At the ML-r2SCAN+rVV10 level, HgGa$_{2}$TeSe$_{3}$ (space group P1, No. 1) shows a formation enthalpy with spin-orbit coupling of -0.51 eV per atom.